NaInGe2O6 (C2/c)
functional: ML-r2SCAN+rVV10
bulk modulus B0: 96 GPa

cubic Pd (Fm-3m, no. 225), dilute solid solution of manganese
functional: ML-DFT (r2SCAN)
solution energy referenced to the solute's elemental chemical potential: -1.64 eV

tetragonal intermetallic Hf2Ni2InBi (I-42d, no. 122)
functional: ML-DFT (r2SCAN)
εs: 25.9

orthorhombic strontium copper sulfide SrCu2S2 (Pnma, no. 62)
functional: ML-DFT (r2SCAN)
valence-band hole effective mass: 0.83 mₑ

hexagonal lanthanum hydride LaH3 (P6_3cm, no. 185), (10-10) surface plane, from the bulk band edges
functional: ML-DFT (r2SCAN)
ionisation energy: 2.99 eV

hexagonal intermetallic RaCu2 (P6/mmm, no. 191), (0001) surface plane
functional: ML-r2SCAN+rVV10
γ_surf: 0.83 J/m^2

HfW2(100) [Fd-3m]/CdO(100) [Fm-3m] Schottky contact
functional: ML-r2SCAN+rVV10 with HSE06 band edges
remark: this method failed a lab check
n-type Schottky barrier height: -1.05 eV

Ag(111)/B-type pentoxide-structured Nb2O5(111) stack
functional: ML-r2SCAN+rVV10 with HSE06 band edges
n-type Schottky barrier height: 0.53 eV

ZrCu6Al6 (C222)
functional: ML-DFT (r2SCAN)
plasma energy ħω_p: 4.14 eV

TiNi/InAlP2(110) contact
functional: ML-DFT (r2SCAN)
energy per unit interface area: -0.14 J/m^2

Fddd TiSi2(010) on P42/mbc SeO2(100)
functional: ML-r2SCAN+rVV10
remark: this method failed a lab check
ideal work of separation (W_sep): 2.72 J/m^2

amorphous W76Ta13C11
functional: ML-DFT (r2SCAN)
remark: a learned potential made the glass
mass density (ρ): 16.65 g/cm^3